Machine-learning estimates, not calculations

compound; symmetry; case; theory; remark; result
wurtzite GaN; P63mc; C on N's site next to Hf on Ga's site; estimated HSE06; shallow levels aren't counted; transition level above valence band (+1/0) 0.32 eV
wurtzite AlN; -; Ca–Sc complex (Ca_Al–Sc_Al); ML-estimated HSE06; shallow levels aren't counted; transition level above valence band (+1/0) 0.51 eV
BN; F-43m; P on N's site next to Sr on B's site; estimated HSE06; shallow levels aren't counted; transition level above valence band (+1/0) 2.19 eV
rock salt MgO; -; Ga–P complex (Ga_Mg–P_O); ML-predicted HSE06; shallow levels aren't counted; transition level above valence band (+6/+4) 0.2 eV
c-In2O3; -; S–Fe complex (S_O–Fe_i); ML-predicted HSE06; shallow levels aren't counted; transition level above valence band (+4/+2) 1.01 eV
alpha-quartz SiO2; -; Fe–Fe complex (Fe_Si–Fe_Si); ML-predicted HSE06; shallow levels aren't counted; transition level above valence band (0/-1) 2.39 eV
anatase (TiO2); -; Mg–Na complex (Mg_Ti–Na_i); ML-predicted HSE06; shallow levels aren't counted; transition level above valence band (+1/-1) 1.05 eV
beta-Si3N4; P63/m; Sn on Si's site next to Zr on Si's site; ML-estimated HSE06; shallow levels aren't counted; transition level above valence band (+1/0) 0 eV
Si-I; -; Cl–S complex (Cl_Si–S_Si); ML-estimated HSE06; shallow levels aren't counted; transition level above valence band (+3/+2) 0.29 eV
ordered Hf0.5Zr0.5O2; #7; As–Ta complex (As_Hf–Ta_Hf), compositionally ordered alloy; ML-predicted HSE06; shallow levels aren't counted; transition level above valence band (-2/-3) 4.93 eV
ZrSiO4; #141; Lu–Zr complex (Lu_Zr–Zr_i); surrogate HSE06; shallow levels aren't counted; transition level above valence band (0/-1) 5.57 eV
HfO2; #29; Br–O complex (Br_O–O_i); ML-predicted HSE06; shallow levels aren't counted; transition level above valence band (+1/-1) 2.1 eV
C; Fd-3m; interstitial C next to interstitial Fe; ML-estimated HSE06; shallow levels aren't counted; transition level above valence band (+2/+1) 0.21 eV
theta-Al2O3; -; Zr incorporated on the Al sublattice next to vanadium in an interstitial position; ML-predicted HSE06; shallow levels aren't counted; transition level above valence band (+1/0) 4.96 eV
cubic Y2O3; #206; F–Ta complex (F_O–Ta_Y); ML-estimated HSE06; shallow levels aren't counted; transition level above valence band (-1/-2) 5.53 eV
zinc blende GaP; -; P–vacancy complex (P_Ga–V_Ga); surrogate HSE06; shallow levels aren't counted; transition level above valence band (-2/-3) 2.23 eV
2H-WSe2; -; Ca–Si complex (Ca_W–Si_W); surrogate HSE06; shallow levels aren't counted; transition level above valence band (0/-1) 0.48 eV
zinc-blende GaSb; F-43m; Fe on Ga's site next to W on Ga's site; ML-estimated HSE06; shallow levels aren't counted; transition level above valence band (0/-1) 0.68 eV
β-Ga2O3; -; Be–O complex (Be_Ga–O_i); ML-predicted HSE06; shallow levels aren't counted; transition level above valence band (0/-1) 2.22 eV
4H-SiC; #186; P–Li complex (P_C–Li_i); surrogate HSE06; shallow levels aren't counted; transition level above valence band (+2/0) 2.51 eV
hexagonal La2O3; -; Y–Co complex (Y_La–Co_i); surrogate HSE06; shallow levels aren't counted; transition level above valence band (0/-1) 4.7 eV
cubic Sc2O3; -; Be–Mg complex (Be_Sc–Mg_Sc); estimated HSE06; shallow levels aren't counted; transition level above valence band (+1/0) 0.84 eV
zircon-type HfSiO4; -; Ag–F complex (Ag_Si–F_O); estimated HSE06; shallow levels aren't counted; transition level above valence band (+1/0) 0.99 eV
rhombohedral LaAlO3; R-3c; O on La's site next to a vacancy of Al; ML-estimated HSE06; shallow levels aren't counted; transition level above valence band (+2/+1) 0.88 eV
zinc blende Si0.5Ge0.5; #216; Pd–F complex (Pd_Ge–F_i), compositionally ordered alloy; ML-HSE06; shallow levels aren't counted; transition level above valence band (0/-1) 0.43 eV
m-ZrO2; -; Al–Ta complex (Al_Zr–Ta_Zr); ML-HSE06; shallow levels aren't counted; transition level above valence band (0/-1) 4.82 eV
cubic CdTe; -; As–Ti complex (As_Te–Ti_Cd); ML-HSE06; shallow levels aren't counted; transition level above valence band (+1/0) 1.16 eV
InGaZnO4; P2/m; Ta on Zn's site next to interstitial Be, an ordered alloy; ML-HSE06; shallow levels aren't counted; transition level above valence band (+5/+4) 2.06 eV
zinc-blende InP; F-43m; Lu on In's site next to interstitial H; ML-predicted HSE06; shallow levels aren't counted; transition level above valence band (+1/-1) 1.31 eV
wurtzite BeO; #186; Cl–Na complex (Cl_O–Na_i); ML-predicted HSE06; shallow levels aren't counted; transition level above valence band (+2/0) 7.09 eV
alpha-quartz GeO2; #152; Na–F complex (Na_Ge–F_i); ML-HSE06; shallow levels aren't counted; transition level above valence band (-1/-2) 2.58 eV
B3 AlAs; -; Cl–La complex (Cl_As–La_Al); ML-estimated HSE06; shallow levels aren't counted; transition level above valence band (+1/0) 1.34 eV